| crystal | space group | case | functional | remark | result |
|---|---|---|---|---|---|
| ScNiB2 | Immm | - | ML-r2SCAN | - | ΔEf -0.67 eV per atom |
| Co₆In₂N | Fm3̄m | - | ML-r2SCAN+rVV10 | - | K0 181 GPa |
| a-SiLaON (29 at.% Si, 7.7 at.% La, 50.6 at.% O and 12.7 at.% N) | - | - | ML-r2SCAN with HSE06's shift | a learned potential made the glass; this method failed a lab check | estimated E_Tauc 5.42 eV |
| Au₃HSe₂O₈ | C2/m | - | ML-r2SCAN | - | average electron effective mass 0.83 mₑ |
| Co-W-Cu metallic glass (21 at.% W and 6 at.% Cu, balance Co) | - | - | ML-r2SCAN | a learned potential made the glass | density ρ 11.90 g/cm3 |
| BaO (100) deposited on Rb₂S₃ (110) | - | - | ML-r2SCAN+rVV10 with HSE06 band edges | - | VBO (BaO relative to Rb₂S₃) 0.06 eV |
| CdGaAlSe4 | I-4 | - | ML-r2SCAN+rVV10 | - | estimated bandgap energy 2.24 eV |
| amorphous Ge8Se92 | - | - | an ML model of a learned potential | - | density ρ 4.02 g/cm3 |
| GaAs₁₋ₓPₓ (x = 0.5625)/GaAs heterostructure, (001) orientation, at the in-plane lattice constant of InAs | - | - | ML-HSE06 + SOC | this method failed a lab check | CBO (GaAs relative to GaAs₀.₄₃₇₅P₀.₅₆₂₅) -0.16 eV |
| Sr₂IrGe | R3m | neutral Ir vacancy, in the iridium-rich limit | ML-r2SCAN+rVV10 | - | defect formation energy 0.97 eV |
| Co₈Ag₇Rh | R3̄m | - | ML-r2SCAN | - | K0 139 GPa |
| amorphous Te59Al25W16 oxide | - | - | ML-r2SCAN with HSE06's shift | a learned potential made the glass; this method failed a lab check | estimated E_Tauc 3.77 eV |
| a-Fe-B-Si (30 at.% B and 11 at.% Si, balance Fe) | - | - | ML-r2SCAN | a learned potential made the glass | density ρ 6.69 g/cm3 |
| amorphous Ge97Ga3 oxide | - | - | ML-r2SCAN | a learned potential made the glass | E_form -2.10 eV per atom |
| a-BSnON (28.1 at.% B, 14.5 at.% Sn, 30.5 at.% O and 27 at.% N) | - | - | ML-r2SCAN with HSE06's shift | a learned potential made the glass; this method failed a lab check | estimated E_Tauc 3.16 eV |
| hexagonal GaN (112̄0) with an In₂O₃ (100) overlayer | - | - | ML-r2SCAN+rVV10 | this method failed a lab check | separation work 1.70 J/m^2 |